Neural-network predictions for real and hypothetical materials (not calculations):

When the (0001) surface of CaThO3 (space group R-3) (from the bulk band edges) is calculated with ML-HSE06 hybrid DFT, the ionization potential (IP) is 4.82 eV.
We ran ML-HSE06 hybrid DFT on silver-site strontium in AgTeTl (space group Pnma) (remark: further charges may be stable) and found that its transition level ε(0/+) measured from the VBM is 1.09 eV.
We ran ML-r2SCAN with HSE06 band edges on interstitial O in (H3O)LiWO4 (space group Pna21) (remark: further charges may be stable) and found that its transition level ε(0/+) measured from the VBM is 1.82 eV.
When a (0001)-oriented Cu₄ErW surface (space group P6/mmm) is calculated with ML-r2SCAN meta-GGA, the work function φ is 2.97 eV.
When crystalline W3HfC4 on amorphous Al2O3 with 7 O/nm² between them is calculated with ML-r2SCAN meta-GGA (remark: a learned potential made the glass), the unrelaxed Wad is 1.80 J/m².
We ran ML-HSE06 hybrid DFT on a cesium-on-magnesium antisite defect in CsMgF₃ (cesium magnesium fluoride) (space group Pm3̄m) (remark: further charges may be stable) and found that its transition level ε(-/0) measured from the VBM is 2.18 eV.
When O₅Sr₂Te (space group C2/c) is calculated with ML-r2SCAN meta-GGA, the εs is 12.5.
We ran ML-r2SCAN+rVV10 on CdNa₄P₂ (space group C2) and found that its valence-band hole effective mass is 1.27 mₑ.